ML-HSE06 predicts that Sr2Mn2Sb2O in P6_3/mmc has an estimated band gap of 1.5 eV.

ML-HSE06 gives LaCr4Bi3O18 in P-1 an estimated band gap of 3.1 eV.

ML-GW (G0W0 from r2SCAN) gives barium bismuthate in P2_1/c an estimated band gap of 1.0 eV.

ML-HSE06 gives Ba7Mo6AsIrO30 in Pmmm an estimated band gap of 2.2 eV.

ML-HSE06 gives YAs2PuO8 in C2/m an estimated band gap of 3.2 eV.

ML-HSE06+D3 gives Ba3(BF4)2F4 in P-1 an estimated band gap of 9.7 eV.

ML-HSE06 gives K2SrPbBr6 in P2_1/c an estimated band gap of 4.8 eV.

ML-HSE06 predicts that Sc2MgMnO6 in P2_1/c has an estimated band gap of 4.2 eV.